SrMgAl2As6 in P63/mmc / ML-r²SCAN / in-plane (ab) hole effective mass: 0.65 m0
Ag3Br2F in I4/mmm / ML-r²SCAN / in-plane (ab) hole effective mass: 0.82 m0
rhombohedral KPt₂O₃ in R-3m / ML-r²SCAN / in-plane (ab) hole effective mass: 1.44 m0
hexagonal NiFeO₂ in P6₃/mmc / ML-r2SCAN+U / in-plane (ab) hole effective mass: 6.8 m0
Sc2Ga3SiBiO11 in R-3 / ML-r²SCAN / in-plane (ab) hole effective mass: 3.8 m0
SbRuF6 in R-3 / ML-r²SCAN / in-plane (ab) hole effective mass: 9.0 m0
tetragonal CsLiS in P4/nmm / ML-r2SCAN+rVV10 / in-plane (ab) hole effective mass: 1.03 m0
hexagonal BaSrTeSe in P-62m / ML-r2SCAN+rVV10 / in-plane (ab) hole effective mass: 0.90 m0